Surrogate-model predictions

HoHg(110)/ferroelectric orthorhombic HfO2(100) stack; ML-predicted r2SCAN+rVV10 (remark: this method failed a lab check: work of separation); work of separation 1.9 J/m²
Cmc21 Si2N2O(110) on R-3m BaSiF6(10-10); ML-predicted r2SCAN+rVV10; work of separation 0.9 J/m²
hexagonal C(0001)/HfSiO4(101) stack; ML-predicted r2SCAN+rVV10 (remark: this method failed a lab check: work of separation); work of separation 0.4 J/m²
RhTe(10-10)/Sr2ZnN2(001) stack; ML-predicted r2SCAN+rVV10 (remark: this method failed a lab check: work of separation); work of separation 0.6 J/m²
F-43m ZnTe(111)A on P3121 Se(10-10); ML-predicted r2SCAN+rVV10; work of separation 0.3 J/m²
Ti(10-11)/Lu2Si2O7(110) stack; ML-predicted r2SCAN+rVV10 (remark: this method failed a lab check: work of separation); work of separation 1.9 J/m²
MnPS3(001)/OsP2(010) stack; ML-predicted r2SCAN+rVV10; work of separation 0.4 J/m²
Sr3SiO5(110)/ferroelectric orthorhombic HfO2(210) stack; ML-predicted r2SCAN+rVV10; work of separation 1.7 J/m²
Sc5Ge3(10-10)/SrNb2O6(011) stack; ML-predicted r2SCAN+rVV10 (remark: this method failed a lab check: work of separation); work of separation 2 J/m²
I4/mmm In(110) on F-43m InP(110); ML-predicted r2SCAN+rVV10 (remark: this method failed a lab check: work of separation); work of separation 0.9 J/m²
Rh(100)/Hf2Si(001) stack; ML-predicted r2SCAN+rVV10; work of separation 5.9 J/m²
P42/mnm IrO2(100) on Fd-3m ZnRh2O4(110); ML-predicted r2SCAN+rVV10 (remark: this method failed a lab check: work of separation); work of separation 2.6 J/m²